Estimates from a network trained on simulations for materials that may not exist (not calculations).

Calculations on orthorhombic Si$_{3}$Te$_{4}$ (No. 19) with ML-r2SCAN+rVV10 yield a shear modulus of 10.0 GPa.
With ML-r2SCAN+rVV10, we obtain for Cs4Mo13Se6S7 (R3) a shear modulus of 16.6 GPa.